Rough figures, taken from calculations and perturbed at random

compound  space group  system  functional  remark  result
4H-SiC  -  C-site S complexed with the C self-interstitial (S(C)–C(i))  approximate DFT-HSE06  S_C–C_i(+3) is lower with its parts further apart; the host may rearrange around S_C–C_i(+3); S_C–C_i(+2) is lower with its parts further apart  E_CBM - E(3+/2+) 2.25 eV
cubic Sc2O3  Ia-3, No. 206  O-site N complexed with H at an interstitial site (N(O)–H(i))  approximate DFT-HSE06  -  E_CBM - E(3+/0) 4.31 eV
rutile GeO2  P4_2/mnm, No. 136  Ge-site Ga complexed with Ge-site Si (Ga(Ge)–Si(Ge))  approximate DFT-HSE06  -  E_CBM - E(0/-) 3.42 eV
monoclinic HfO2  P21/c  Lu on Hf's site next to Ti on Hf's site  approximate DFT-HSE06  -  E_CBM - E(0/-) 4.93 eV
cassiterite (SnO2)  -  O-site F complexed with O-site N (F(O)–N(O))  approximate DFT-HSE06  -  E_CBM - E(+/0) 0.97 eV
diamond cubic Si  Fd-3m  Au on Si's site next to interstitial Fe  approximate DFT-HSE06  at or just beyond a band edge in HSE06  E_CBM - E(-/2-) 0.2 eV
alpha-quartz SiO2  -  Si-site Mg complexed with Si-site P (Mg(Si)–P(Si))  approximate DFT-HSE06  the host may rearrange around Mg_Si–P_Si(-3); Mg_Si–P_Si(-3) may not be converged  E_CBM - E(-/3-) 0.47 eV
alpha-Al2O3  R-3c, No. 167  O-site C complexed with Al-site Zr (C(O)–Zr(Al))  approximate DFT-HSE06  C_O–Zr_Al(-2) is lower with its parts further apart; C_O–Zr_Al(-2) has rearranged away from the named sites; the host may rearrange around C_O–Zr_Al(-2); C_O–Zr_Al(-3) has rearranged away from the named sites; the host may rearrange around C_O–Zr_Al(-3)  E_CBM - E(2-/3-) 0.31 eV
zircon-type ZrSiO4  -  Zr monovacancy (V(Zr))  approximate DFT-HSE06  the host may rearrange around v_Zr(+1); a lower state of v_Zr(+1) may be missing; the host may rearrange around v_Zr(0)  E_CBM - E(+/0) 4.89 eV
ZnGaInO4  P2/m, No. 10  Ga-site Al complexed with O-site N (Al(Ga)–N(O)), ordered alloy  approximate DFT-HSE06  -  E_CBM - E(0/-) 0.65 eV
HfSiO4  I41/amd  vacancy of O next to a vacancy of O  approximate DFT-HSE06  -  E_CBM - E(2-/3-) 0.74 eV
GaN  -  Ga-site Be complexed with Ga-site Fe (Be(Ga)–Fe(Ga))  approximate DFT-HSE06  -  E_CBM - E(0/-) 3.07 eV